The numbers that follow are not calculations or measurements: all are machine-learned estimates of what the specified method would give. Some random noise has been added.

Within ML-predicted r2SCAN, the segregation energy (energy change on moving the dopant from inside the semiconductor to its most stable interface site) for the Mg-on-Si substitution placed at the ErS-on-SiGe(110) interface (remark: an idealized interface) comes to about -2.2 eV.
In ML-predicted HSE06, the binding energy (cost of moving the two defects far apart, all species neutral) associated with a single As atom replacing Se next to W at an interstitial site in bulk 2H-WSe2 is 1.2 eV.
ML-predicted HSE06 predicts the neutral-pair binding energy for BAs (F-43m) containing the Cu_B substitutional defect and Bi substituting for B as nearest neighbours to be 2.1 eV.
For the first-neighbour pair formed by interstitial Mn and substitutional Y on the Hf site in polar orthorhombic HfO2 (remark: all defects neutral), the ML-predicted HSE06 pairwise binding energy is 5.3 eV.
For the minimum segregation energy (interface minus semiconductor interior, at the most favourable site) for N on a host lattice site in the interfacial region of NbIr (relaxed from COD 2310164)/Si(001) (remark: an idealized interface), the ML-predicted r2SCAN value is about -3.34 eV.
For C occupying one Si site at an interface site in the Pt2Ge (Fe2P type)/Si(111) stack (remark: an idealized interface), the segregation energy (final minus initial energy as the dopant leaves the semiconductor interior for the best interface site) at the ML-predicted r2SCAN level of theory is 0.6 eV.
